Within ML-HSE06, a La substitutional on Ca (La_{Ca}) in calcium thiogallate (CaGa2S4) (space group Fddd) (remark: further charges may be stable) is found to have a (+/0) CTL above the VBM of 3.48 eV.
Within ML-r2SCAN+rVV10, cubic K3AuO(100) on a cubic CaO(100) substrate (remark: this method failed a lab check) is found to have an interfacial work of separation of 0.50 J/m2.
Within ML-r2SCAN+rVV10 with HSE06 band edges, Au(001) on top of Zr-terminated CaZrO3(010) is found to have an n-type SBH of 2.83 eV.
Cu(N2)(PF6) (space group P213) was studied in ML-r2SCAN+rVV10, where its bulk modulus B0 equals 16.6 GPa.
Within ML-r2SCAN, quasi-harmonic to first order, Cs6PdH2 (space group P-3m1) is found to have an αV/3 at 300 K (r2SCAN) of 30.2 ppm/K.
Within ML-r2SCAN, the (110) surface plane of Co2CrMn (space group Fm-3m) is found to have an electron work function of 4.63 eV.
RaAc2Te2F4 (space group I4/mmm) was studied in ML-r2SCAN, quasi-harmonic to first order, where its αV/3 at 300 K (r2SCAN) equals 16.7 ppm/K.
The (110) surface plane of La2PdPb6 (space group Fm-3m) was studied in an ML model of the study of adsorption in HSE06+D4 (starting from r2SCAN's structures), where its HSE06+D4 adsorption energy of sulfur equals -1.72 eV.
Within ML-r2SCAN, Sn0.79Hf0.1In0.06Ga0.05O1.945 glass (remark: a learned potential made the glass) is found to have a static dielectric constant of 15.0.
Ca4SnTaN6 (space group C2) was studied in ML-r2SCAN, where its bulk modulus B0 equals 139 GPa.
V3Sc on amorphous SiO2 was studied in ML-r2SCAN (remark: a learned potential made the glass; this method failed a lab check), where its effective metal work function equals 3.40 eV.
The (110) surface plane of Ag3Ge4Fe3 (space group Im-3m) was studied in ML-r2SCAN, where its *H2O adsorption energy ΔE from r2SCAN equals -0.41 eV.